Surrogate-model predictions

1. wurtzite AlN in P63mc, As on N's site next to interstitial vanadium (V, which isn't a vacancy): ML-DFT-HSE06 association energy (($\mathrm{As_{N}}$-$\mathrm{vanadium_{i}}$)$^{0}$ from $\mathrm{As_{N}}^{0}$ + $\mathrm{vanadium_{i}}^{0}$, energy released on pairing) 0.61 eV
2. diamond-cubic Ge in Fd-3m, sulfur at a germanium site paired with a chromium atom at an interstitial site: ML-HSE06 binding energy (positive if they attract) (S_Ge(+1) + Cr_i(+1) → S_Ge–Cr_i(+2)) 0.95 eV
3. diamond cubic Si in Fd-3m, pair made of Cl at an interstitial site and vanadium at an interstitial site: estimated HSE06 binding energy (positive if they attract) (Cl_i(+1) + vanadium_i(0) → Cl_i–vanadium_i(+1)) 1.07 eV
4. wurtzite GaN, In at a site normally held by Ga adjacent to Zr on the Ga sublattice: ML-predicted HSE06 binding energy of the neutral pair 0.02 eV
5. bixbyite In2O3, La_In-C_i complex: estimated HSE06 complex binding energy, La_In(0) + C_i(0) → La_In–C_i(0) 0.34 eV
6. zinc-blende ZnS in F-43m, missing S atom next to an extra, interstitial F atom: estimated HSE06 defect-pair binding energy for v_S(0) + F_i(-1) → v_S–F_i(-1) 1.02 eV
7. wurtzite BeO, vacancy of Be next to interstitial Cl: ML-HSE06 Fermi-level-dependent binding energy at the valence band's top 2.04 eV
8. 4H-SiC in P63mc, substitutional Ti on the C site immediately neighbouring As at a site normally held by Si: surrogate HSE06 binding energy for As_Si(+1) + Ti_C(0) → As_Si–Ti_C(+1) 0.68 eV
9. polar orthorhombic HfO2, interstitial Fe next to interstitial N: ML-predicted HSE06 reaction energy gain for Fe_i(-2) + N_i(-1) → Fe_i–N_i(-3) 0.35 eV
10. α-quartz SiO2, K on the Si site paired with an extra, interstitial Na atom: ML-estimated HSE06 charge-conserving binding energy for K_Si(-3) + Na_i(+1) → K_Si–Na_i(-2) 3.05 eV
11. α-aluminium oxide in R-3c, #167, pair made of a Cl-for-O substitution and a vanadium interstitial: surrogate HSE E_b for neutral defects (energy released on pairing) 1.93 eV
12. β-Ga2O3, O monovacancy in the first coordination shell of an extra Na atom between lattice sites: estimated HSE06 fixed-charge binding energy for v_O(+2) + Na_i(+1) → v_O–Na_i(+3) -0.53 eV
13. SiGe, ordered as zinc blende (the real alloy is random), gallium at a silicon site next to substitutional oxygen on the silicon sublattice: ML-HSE06 Fermi-level-dependent binding energy at mid-gap 0.35 eV
14. 2H-WS2, single Li interstitial next to a single Cl atom replacing S: ML-estimated HSE06 pair binding energy for a Fermi level at the conduction band's bottom 0.07 eV
15. wurtzite ZnO, Be_Zn-Si_Zn complex: ML-predicted HSE06 Fermi-level-dependent binding energy at mid-gap 0.03 eV
16. α-SnO in P4/nmm, Na_i defect in the first coordination shell of the Nb-on-Sn substitution: estimated HSE06 binding energy of the +2 complex -0.18 eV